Rough figures, taken from calculations and perturbed at random.

What does approximate HSE06 give for the donor ionization energy (0/+1) of a Nb–Lu defect pair (Nb_Hf–Lu_Hf) in monoclinic HfO2? about 5.15 eV.
In the approximate HSE06 description of a Zn–Zn defect pair (Zn_Cu–Zn_Cu) in Cu2O (No. 224) (remark: the host may rearrange around Zn_Cu–Zn_Cu(-1)), the (-1/0) CTL below the CBM is about 0.52 eV.
For a F–C defect pair (F_O–C_O) in ordered Hf0.5Zr0.5O2 (No. 7, ordered alloy structure), the approximate HSE06 (-3/-2) CTL below the CBM is about 0.02 eV.
For the donor ionization energy (0/+1) for an Y–Hf defect pair (Y_Al–Hf_Al) in 2H-AlN, the approximate HSE06 value is 1.0 eV.
Entry for Ge on Al's site next to a vacancy of N in wurtzite AlN (P63mc): approximate HSE06 (+2/+3) CTL below the CBM = about 5.1 eV.
Turning to a vacancy–Sn defect pair (V_Si–Sn_Ge) in zinc-blende Si0.5Ge0.5 (No. 216, ordered alloy structure), the approximate HSE06 (-1/0) CTL below the CBM amounts to 0.49 eV.
The predicted (-2/-1) CTL below the CBM for C on S's site next to Mo on W's site in 2H-WS2 (P63/mmc), using approximate HSE06, is 0.32 eV.
